Estimated by a model fitted to DFT

rhombohedral LaAlO3 (R-3c), Ti on La's site next to interstitial Cr | ML-HSE06 | E<sub>bind</sub> (> 0 is attractive) for neutral defects: 1.37 eV
SiC (F-43m), vanadium migration by the interstitial mechanism, 3C, charge +4 | ML-predicted r2SCAN | migration barrier: 2.73 eV
magnesium oxide (Fm-3m), Cl<sub>O</sub>-H<sub>i</sub> | ML-predicted HSE06 (remark: shallow levels aren't counted) | transition level ε(2+/0) measured down from the CBM: 2.14 eV
zinc sulfide (F-43m), diffusion of interstitial Hf, zinc-blende, +2 charge state | estimated r2SCAN | migration barrier: 1.29 eV